In place of calculations or measurements, all entries below give a machine-learned model's estimate of what the named method would yield. Some random noise has been added.

Property: interface segregation energy (referenced to the dopant inside the semiconductor, negative if the best interface site attracts it); system: an interstitial Pd atom at an interface site in the PdIn/Ge(001) stack (remark: an idealized interface); ML-predicted r2SCAN value: -2.28 eV.
[ML-predicted r2SCAN] The segregation energy (minimum dopant energy over interface sites minus its energy within the semiconductor) for one F atom in an interstitial position at the interface between TiIr (relaxed from COD 1523519) and Si(001) (remark: an idealized interface) is about -1.5 eV.
This section concerns the CuSe2 (relaxed from COD 4105298)/Si(001) interface with Mg on a host lattice site (remark: an idealized interface), whose interface segregation energy (lowest-energy interface site minus semiconductor bulk site) in ML-predicted r2SCAN is -2.68 eV.
ML-predicted r2SCAN puts the segregation energy (dopant energy at the best interface site minus that inside the semiconductor) for the V3Pd (relaxed from COD 1523039)/SiGe(110) heterointerface hosting C substituting for Si (remark: an idealized interface) at -1.06 eV.
The ML-predicted r2SCAN data give the dopant segregation energy (best interface site relative to the semiconductor interior, negative if the interface is preferred) for the Be_Ge substitutional defect at the buried interface of Li-covered Ge(001) (remark: an idealized interface) as -1.6 eV.
Modelling substitutional Be at the interface between Gd (hcp) and SiGe(001) (remark: an idealized interface) with ML-predicted r2SCAN, one finds that the segregation energy is -0.9 eV.
The ML-predicted r2SCAN result for the segregation energy (negative when the best interface site is more stable than a site inside the semiconductor) of interstitial Ru where Ni meets SiGe(110) (remark: an idealized interface) is about -2.0 eV.
The value we adopt for the ML-predicted r2SCAN interface segregation energy (lowest-energy interface site minus semiconductor bulk site) of a single Al interstitial at the interface of Si(001) with an overlayer of ErAs (remark: an idealized interface) is -3.39 eV.
For Ge on the Si sublattice at the NbH2 (relaxed from COD 9009022)/Si(110) interface (remark: an idealized interface), ML-predicted r2SCAN gives the bulk-to-interface segregation energy as 0.0 eV.
[ML-predicted r2SCAN] The segregation energy (negative when the best interface site is more stable than a site inside the semiconductor) for a single B atom replacing Ge at an interface site in the ZrSi2/Ge(110) stack (remark: an idealized interface) is about -0.4 eV.
The short answer is that the ML-predicted r2SCAN energy of segregation (dopant at the optimal interface site minus dopant in the semiconductor) for C at an interstitial site at the boundary between Si(001) and a film of ScIn3 (remark: an idealized interface) is -2.4 eV.
Our ML-predicted r2SCAN estimate of the segregation energy (best interface site versus semiconductor bulk, negative values favour pile-up) for a single Co interstitial at the interface that Ge(110) forms with NiAl (remark: an idealized interface) is about -2.52 eV.
Property: segregation energy (best interface site versus semiconductor bulk, negative values favour pile-up); system: one C atom in an interstitial position at the interface of Ge(001) with an overlayer of PdSi (MnP type) (remark: an idealized interface); ML-predicted r2SCAN value: -2.4 eV.
[ML-predicted r2SCAN] The best-site segregation energy for amorphous Al0.6Si0.4O1.7 on Si(001) with a substitutional Zn atom at the interface (remark: an idealized interface; a learned potential made the glass) is -0.1 eV.
For the Ta interstitial at the junction of Y3Ge5 and Si(111) (remark: an idealized interface), the energy of segregation (dopant at the optimal interface site minus dopant in the semiconductor) expected from ML-predicted r2SCAN is about 0.0 eV.
For reference, the ML-predicted r2SCAN segregation energy per dopant atom for substitutional B on the Si site placed at the NbCrN-on-Si(001) interface (remark: an idealized interface) is -1.43 eV.
The entry for one vanadium atom in an interstitial position sitting between the Lu (hcp) film and the Si(001) surface (remark: an idealized interface) records the ML-predicted r2SCAN interfacial segregation energy (energy at the preferred interface site, taking the semiconductor interior as zero) as about -2.34 eV.
The ML-predicted r2SCAN number for the best-site segregation energy (interface minus semiconductor interior) of the Zr3Si2/Ge(111) heterointerface hosting C at a site normally held by Ge (remark: an idealized interface) is about -2.62 eV.
